ML-r²SCAN predicts that MgCdO2 in Pmc21 (remark: without LO-TO splitting) has a top zone-centre optical mode of 555 cm^-1.
ML-r²SCAN predicts that Yb4Zn2S7O in P-3 (remark: without LO-TO splitting) has a top zone-centre optical mode of 454 cm^-1.
ML-r²SCAN+rVV10 gives La2O2(O2) in P-1 (remark: without LO-TO splitting) a top zone-centre optical mode of 969 cm^-1.
ML-r²SCAN gives La2CuP2O in P-62c (remark: without LO-TO splitting) a top zone-centre optical mode of 433 cm^-1.
ML-r²SCAN+rVV10 gives NaBa3SiS3 in I-43m (remark: without LO-TO splitting) a top zone-centre optical mode of 354 cm^-1.
ML-r²SCAN+U predicts that Cs2KCoF6 in Immm (remark: without LO-TO splitting) has a top zone-centre optical mode of 512 cm^-1.
ML-r²SCAN gives C24H24MnN6O8S2 in P-1 (remark: without LO-TO splitting) a top zone-centre optical mode of 3446 cm^-1.
ML-r²SCAN+rVV10 predicts that C2H7LaO8S in P-1 (remark: without LO-TO splitting) has a top zone-centre optical mode of 3637 cm^-1.
ML-r²SCAN gives Sr3Hf2O7 in I4/mmm (remark: without LO-TO splitting) a top zone-centre optical mode of 747 cm^-1.
ML-r²SCAN gives Sr15SnPt2O20 in Fm-3m (remark: without LO-TO splitting) a top zone-centre optical mode of 541 cm^-1.
ML-r²SCAN gives Sr2Sn3 in P4/mbm (remark: without LO-TO splitting) a top zone-centre optical mode of 162 cm^-1.
ML-r²SCAN predicts that Ta3Nb2Mo in P21/m (remark: without LO-TO splitting) has a top zone-centre optical mode of 236 cm^-1.
ML-r²SCAN predicts that Hf4RhCu3 in Pmmm (remark: without LO-TO splitting) has a top zone-centre optical mode of 208 cm^-1.
ML-r²SCAN+rVV10 gives Ca4Te3S in P2/c (remark: without LO-TO splitting) a top zone-centre optical mode of 248 cm^-1.
ML-r²SCAN+rVV10 gives Bi2Te3 in R3m (remark: without LO-TO splitting) a top zone-centre optical mode of 149 cm^-1.
ML-HSEsol predicts that Ca3Mg2Al2Ge2P8 in Cmc21 (remark: without LO-TO splitting) has a top zone-centre optical mode of 453 cm^-1.
ML-r²SCANh predicts that Ca2HfGeB4O12 in R-3 (remark: without LO-TO splitting) has a top zone-centre optical mode of 1318 cm^-1.
ML-r²SCANh predicts that ZrW2O8 in P213 (remark: without LO-TO splitting) has a top zone-centre optical mode of 1071 cm^-1.
ML-r²SCAN gives Sr2Ge2S5 in P21/c (remark: without LO-TO splitting) a top zone-centre optical mode of 412 cm^-1.
ML-r²SCAN+rVV10 gives V(NH3)3F5 in P21/c (remark: without LO-TO splitting) a top zone-centre optical mode of 3704 cm^-1.
ML-r²SCAN predicts that NaAlF4 in Cmcm (remark: without LO-TO splitting) has a top zone-centre optical mode of 710 cm^-1.
ML-r²SCANh gives Rb2SiCl4F2 in C2/m (remark: without LO-TO splitting) a top zone-centre optical mode of 700 cm^-1.
ML-r²SCANh gives C16H16NOP in P21 (remark: without LO-TO splitting) a top zone-centre optical mode of 3229 cm^-1.
ML-r²SCAN+U gives Ba4Ti2Mn2NbF23 in C2/m (remark: without LO-TO splitting) a top zone-centre optical mode of 614 cm^-1.